# Neural-network predictions for known or invented materials

When CuGeScSe3 in P21/m is calculated with ML-r²SCAN shifted to the HSE06 gap, the refractive index in the long-wavelength limit is 3.37. When Lu2CoO4 in P-3m1 (at 300 K) is calculated with ML-r2SCAN meta-GGA, the isochoric heat capacity Cv is 2.52 MJ/(m³ K).